{"compound": "orthorhombic InPt2Ag", "space_group": "No. 65", "method": "ML-r2SCAN", "Im ε_inter at ħω = 1.5 eV": 19}
{"compound": "orthorhombic La6Al6Si3B3Pd4Pt8", "space_group": "No. 44", "method": "ML-r2SCAN", "Im ε_inter at ħω = 1.5 eV": 19}